Estimates for ideal, clean interfaces

Mg(10-10) [P6_3/mmc]/ZrB12(100) [Fm-3m]
functional: estimated r2SCAN+rVV10
work of separation per unit area: 2.7 J/m^2

W5Si3(101) [I4/mcm]/LiI(111) [Fm-3m]
functional: estimated r2SCAN+rVV10
remark: this method failed a lab check: work of separation
work of separation per unit area: 0.83 J/m^2

Mg3Sb2(0001) [P-3m1]/RuGa2(001) [Fddd]
functional: estimated r2SCAN+rVV10
work of separation per unit area: 1.72 J/m^2

TbZn(110) [Pm-3m]/TiB2(10-12) [P6/mmm]
functional: estimated r2SCAN+rVV10
work of separation per unit area: 3.17 J/m^2

NiGe(101) [Pnma]/MgAg(100) [Pm-3m]
functional: estimated r2SCAN+rVV10
work of separation per unit area: 2.33 J/m^2

Co(0001) on top of Y-terminated aluminium diboride-structured YB2(0001)
functional: estimated r2SCAN+rVV10
remark: this method has passed no lab check, and failed one on pairs that react
interface separation energy: 3.37 J/m^2

Re(10-10) [P6_3/mmc]/Al(110) [Fm-3m]
functional: estimated r2SCAN+rVV10
work of separation per unit area: 3.88 J/m^2

Be2C(111) [Fm-3m]/KMgH3(110) [Pm-3m]
functional: estimated r2SCAN+rVV10
work of separation per unit area: 0.64 J/m^2

HfIr3(100) [Pm-3m]/TaO2(100) [P4_2/mnm]
functional: estimated r2SCAN+rVV10
work of separation per unit area: 2.92 J/m^2

Cu3Sn(100) [Pmmn]/BaZrO3(110) [Pm-3m]
functional: estimated r2SCAN+rVV10
remark: this method failed a lab check: work of separation
work of separation per unit area: 0.74 J/m^2

Pm-3m Fe4N(100) on I4/mmm HfH2(112)
functional: estimated r2SCAN+rVV10
work of separation per unit area: 3.28 J/m^2

C2/c Cu6Sn5(100) on P-3m1 ZrTe2(0001)
functional: estimated r2SCAN+rVV10
work of separation per unit area: 0.54 J/m^2

PtCoO2(11-20) [R-3m]/BaPd(010) [Cmcm]
functional: estimated r2SCAN+rVV10
work of separation per unit area: 2.17 J/m^2

PdTe(10-10) [P6_3/mmc]/Sm2O2Te(103) [I4/mmm]
functional: estimated r2SCAN+rVV10
remark: this method failed a lab check: work of separation
work of separation per unit area: 0.57 J/m^2

Pm-3m MgAu(100) on C2/m Sc2Si2O7(110)
functional: estimated r2SCAN+rVV10
remark: this method failed a lab check: work of separation
work of separation per unit area: 1.22 J/m^2

W(100) [Im-3m]/Na2Se(111) [Fm-3m]
functional: estimated r2SCAN+rVV10
remark: this method failed a lab check: work of separation
work of separation per unit area: 0.76 J/m^2

Fm-3m CoSi2(110) on Pm-3n Nb3Pt(100)
functional: estimated r2SCAN+rVV10
work of separation per unit area: 4.27 J/m^2

RhF3(01-12) [R-3c]/SrCaSi(001) [Pnma]
functional: estimated r2SCAN+rVV10
work of separation per unit area: 3.24 J/m^2

SrF2(110) [Fm-3m]/ScVO4(101) [I4_1/amd]
functional: estimated r2SCAN+rVV10
work of separation per unit area: 0.94 J/m^2

NbRu(110) [P4/mmm]/BaI2(100) [Pnma]
functional: estimated r2SCAN+rVV10
remark: this method failed a lab check: work of separation
work of separation per unit area: 0.87 J/m^2

Mo2N(001) [I4_1/amd]/ThSe(100) [Fm-3m]
functional: estimated r2SCAN+rVV10
work of separation per unit area: 2.14 J/m^2

Na(110) [Im-3m]/TaIr3(100) [Pm-3m]
functional: estimated r2SCAN+rVV10
work of separation per unit area: 1.73 J/m^2

AlB2(0001) [P6/mmm]/CaF2(111) [Fm-3m]
functional: estimated r2SCAN+rVV10
remark: this method failed a lab check: work of separation
work of separation per unit area: 0.4 J/m^2

In(001) [I4/mmm]/Sr3BiN(100) [Pm-3m]
functional: estimated r2SCAN+rVV10
remark: this method failed a lab check: work of separation
work of separation per unit area: 1.13 J/m^2